# Machine-learning estimates for known or invented materials (not simulated directly)

ML-r2SCAN+rVV10 with HSE06 band edges run on single-layer GeS in contact with In (101) (remark: this method failed a lab check) finished: electron barrier = 0.81 eV
ML-DFT-r2SCAN run on RuW5N6 (space group I4/mmm) finished: plasma frequency = 5.05 eV
ML-r2SCAN+rVV10 with HSE06 band edges run on single-layer MoSi2N4 in contact with PdTe2 (remark: this method failed a lab check) finished: electron barrier = 1.09 eV
ML-HSE06+SOC run on GaSb/In0.3125Al0.6875As0.5625Sb0.4375 on In0.75Al0.25As(001) (remark: this method failed a lab check) finished: electron barrier from the first layer into the second = 0.05 eV
ML-r2SCAN+rVV10 run on Sc2Ba2Se5 (space group Cm), at T = 300 K finished: isotopically pure lattice thermal conductivity = 1.28 W/(m K)
ML-DFT-r2SCAN run on HfTiRh (space group Ima2) finished: energy of formation = -0.63 eV/atom
ML-HSE06+SOC run on ZnSe/In0.0625Al0.75Ga0.1875As0.5P0.5 on GaAs(001) (remark: this method failed a lab check) finished: hole barrier from the first layer into the second = -0.38 eV
ML-DFT-r2SCAN run on Ni3Nb on an amorphous ZrO2 substrate, interfacial oxygen 2 nm⁻² (remark: a learned potential made the glass; this method failed a lab check) finished: effective work function = 4.25 eV
ML-r2SCAN+rVV10 run on Sn5Cu6 (space group C2/m), (0 0 1) facet finished: work function = 4.49 eV
ML-DFT-r2SCAN run on amorphous Ta49Si31Y20 oxynitride with 33% N (remark: a learned potential made the glass) finished: estimated gap with tail states = 2.72 eV
ML-HSE06+SOC run on In0.5Ga0.5As0.9375Sb0.0625/Hg0.25Zn0.25Cd0.0625Mg0.4375Se on ZnS0.25Te0.75(110) (remark: this method failed a lab check) finished: electron barrier from the first layer into the second = 0.28 eV
ML-DFT-r2SCAN run on Ag(In) alloy at 900 K finished: free energy of segregation to grain boundaries = -0.11 eV
ML-HSE06+SOC run on Si1−xGex (x = 0.5)/InxAl1−xP (x = 0.5625) on Si(110) (remark: this method failed a lab check) finished: hole barrier from the first layer into the second = 0.69 eV
ML-DFT-r2SCAN run on 3C-SiC (110)/Li interface finished: interface energy = 1.25 J/m²
ML-DFT-r2SCAN run on oxovanadium(V) phosphate (space group Pnma) finished: energy of formation = -2.41 eV/atom
ML-r2SCAN with hybrid band edges run on amorphous In0.6Sc0.4O1.5 on Ga2AsP (remark: a learned potential made the glass; this method failed a lab check) finished: electron barrier = -0.70 eV
ML-DFT-HSE06 run on TmTiTeIr3 (space group P4/nmm) (remark: 4f levels left out) finished: estimated band gap = 0.00 eV
ML-HSE06 with spin-orbit coupling where it matters, averaged at 300 K, over all directions run on Al2Be3P4 (space group P-1) finished: mean hole mass in HSE06 = 0.47 mₑ
ML-r2SCAN+rVV10 run on Cd2Ga3Si2Ni5Ge3 (space group C2/m) finished: estimated band gap = 0.00 eV
ML-DFT-r2SCAN run on Cs6Ba2Pd (space group P-3m1), (10-13) surface finished: work function = 1.98 eV
ML-r2SCAN+rVV10 run on amorphous Bi18Ge34S48 (remark: a learned potential made the glass) finished: Young's modulus = 29.9 GPa
ML-r2SCAN+rVV10 with HSE06 band edges run on cubic RbBr (110)/rhombohedral Sr2NBr (10-14) heterojunction finished: valence offset (film less substrate) = -3.10 eV
ML-DFT-r2SCAN run on amorphous SiO2/HfO2 with an oxide layer of 50% P and 50% Eu (remark: a learned potential made the glass; this method failed a lab check; the HfO2 is largely crystalline) finished: threshold shift = -0.405 V
ML-DFT-r2SCAN run on amorphous SiO2/HfO2 with a mixed-oxide dipole layer (50% Mg, 50% Y) (remark: a learned potential made the glass; this method failed a lab check; the HfO2 is largely crystalline) finished: threshold shift = -0.371 V
ML-DFT-r2SCAN run on InRbSiO4 (space group P212121) finished: bulk modulus = 44.5 GPa
ML-DFT-r2SCAN run on W3V on an amorphous HfO2 substrate (remark: a learned potential made the glass; this method failed a lab check) finished: effective work function = 3.83 eV
ML-DFT-r2SCAN run on Ba3La11In3Si4 (space group I4/mmm) finished: estimated band gap = 0.00 eV
ML-r2SCAN+U run on Fe2Li3Rb3K2O7 (space group P21/c), (1 0 0) facet finished: surface energy = 0.50 J/m2
ML-r2SCAN+rVV10 run on GaInLi2Se4 (space group I-4) finished: mean lattice thermal conductivity with one isotope of each element at 300 K by the Boltzmann equation in r2SCAN = 7.0 W/(m K)
ML-DFT-r2SCAN run on Mn7Si2B6 (space group I-4m2), (001) surface finished: adsorption energy of O by r2SCAN = -0.56 eV
ML-r2SCAN+U+rVV10 run on VCoKCl6 (space group C2) finished: hole mass = 7.5 m_e
ML-r2SCAN+rVV10 with HSE06 band edges run on P63mc BeO(10-10) on P63/mmc BaAgSb(0001) finished: valence offset (film less substrate) = -6.85 eV